ML estimates for known or invented materials (not first-principles results).

With ML-r2SCAN meta-GGA, we obtain for La2CrIr3As4 (P-4m2) a maximum sphere-projected spin moment of 3.14 Bohr magnetons.

With ML-r2SCAN meta-GGA, we obtain for chromium manganese boride (CrMnB) (Fddd, #70) a maximum sphere-projected spin moment of 2.26 Bohr magnetons.